Formula & Space group & System & Method & Remark & Result \\
\hline
Ga$_5$IrO$_4$ & No. 10 & - & ML-r2SCAN & - & enthalpy of formation -1.48 eV atom⁻¹ \\
BaLu2O4 & Pnma & interstitial Ti, in the growth that favours it most & ML-r2SCAN with HSE06 band edges & further charges may be stable & ΔH$_f$ (E$_F$ = E$_{VBM}$ + E$_g$/2) 0.71 eV \\
P6222 TaGe2(10-10) on Fd-3m C(110) & - & - & ML-r2SCAN+rVV10 with HSE06 band edges & this method failed a lab check & n-type Schottky barrier height 4.25 eV \\
two-layer NbIrTe$_4$ slab & - & - & ML-r2SCAN+rVV10 & this method failed a lab check & work of separation W$_{sep}$ 0.364 J/m^2 \\
AtO$_2$Ta & No. 63 & - & ML-r2SCAN+rVV10 & - & hole effective mass 0.55 m₀ \\
MoOCl4 & I4 & - & ML-HSE06 & - & optical dielectric constant 3.85 \\
Pm-3m ZrRh3(100) on Pca21 HfO2(110) & - & - & ML-r2SCAN+rVV10 & this method failed a lab check & W$_{sep}$ 2.44 J/m^2 \\
film of K(110) on Si$_2$N$_2$O(010) (sinoite type) & - & - & ML-r2SCAN+rVV10 with HSE06 band edges & - & n-type Schottky barrier height 3.13 eV \\
FeNi$_3$Si$_4$ & No. 146 & - & ML-r2SCAN & - & G-modulus 97 GPa \\
ZrSi$_2$(021) on LiAlSi(110) & - & - & ML-r2SCAN+rVV10 with HSE06 band edges & this method failed a lab check & n-type Schottky barrier height 0.04 eV \\
Ce$_3$La$_4$O$_{25}$Te$_2$Tm$_6$ & No. 12 & - & ML-r2SCAN0 & - & optical dielectric constant 4.47 \\
F$_4$GeZn & No. 15 & - & ML-r2SCAN+U+rVV10 & - & bulk modulus K 42.8 GPa \\
Ge$_2$Mg$_2$Se$_6$ & No. 148 & - & ML-HSE06 & - & predicted energy band gap 1.69 eV \\
BaSb$_3$Se$_8$Y & No. 64 & - & ML-r2SCAN+rVV10 & - & electron band mass 0.39 m₀ \\
Co on CdS(10-10) & - & - & ML-r2SCAN & - & interfacial energy σ 1.83 J/m^2 \\
apatite-type ClO$_{12}$Sr$_5$V$_3$ & - & (21$\bar{3}$0) surface plane & ML-r2SCAN & - & ionization energy 6.06 eV \\
GaO$_4$Sn & No. 152 & (01$\bar{1}$1) surface plane, from the bulk band edges & ML-r2SCAN & - & ionization energy 7.80 eV \\
In$_{0.66}$Ga$_{0.17}$Zn$_{0.17}$O$_{1.42}$ glass & - & - & ML-r2SCAN & a learned potential made the glass & ε(0) 15.1 \\
Al$_2$BeN$_4$Si & No. 31 & - & ML-HSE06 & - & optical dielectric constant 4.12 \\
Ag$_2$I$_6$Zr & No. 148 & - & ML-r2SCAN+rVV10 & - & electron band mass 1.53 m₀ \\
Na$_2$O$_4$U & No. 227 & (110) surface plane & ML-r2SCAN & - & ionization energy 5.17 eV \\
tetragonal YSi$_2$(001) on YScO$_3$(100) & - & - & ML-r2SCAN+rVV10 with HSE06 band edges & this method failed a lab check & n-type Schottky barrier height 2.26 eV \\
bilayer ScHCl & - & - & ML-r2SCAN+rVV10 & this method failed a lab check & work of separation W$_{sep}$ 0.232 J/m^2 \\
AgBi$_4$O$_{10}$Re & No. 2 & (011) surface plane & ML-r2SCAN & - & ionization energy 5.05 eV \\
FeGdMnO$_6$Sr & No. 4 & - & ML-r2SCAN+U & - & G-modulus 93 GPa \\
Fe$_{0.65}$In$_{0.16}$P$_{0.19}$ glass & - & - & ML-r2SCAN & a learned potential made the glass & density 7.22 g/cc \\
Pb$_4$Pt$_5$Sb$_5$Ti & No. 140 & - & ML-r2SCAN & - & plasma energy 2.82 eV \\
Sr2RuO2Se2 & C2/m & - & ML-r2SCAN & - & electron band mass 1.24 m₀ \\
LuOsPd & No. 194 & (10$\bar{1}$3) surface plane & ML-r2SCAN & - & work function φ 3.66 eV \\
a-Mg$_{0.5}$Ta$_{0.5}$O$_{1.5}$N$_{0.17}$ on a 4H-SiC substrate & - & - & ML-r2SCAN with hybrid band edges & a learned potential made the glass; this method failed a lab check & conduction band offset (Mg$_{0.5}$Ta$_{0.5}$O$_{1.5}$N$_{0.17}$ relative to 4H-SiC) 0.28 eV \\
F$_6$NiSr$_2$ & No. 136 & - & ML-r2SCAN+U and HSE06 & - & optical dielectric constant 2.05 \\
amorphous Ti12Ge6Se82 & - & - & ML-r2SCAN with HSE06's shift & a learned potential made the glass; this method failed a lab check & predicted optical gap E$_{opt}$ from Tauc extrapolation 1.48 eV \\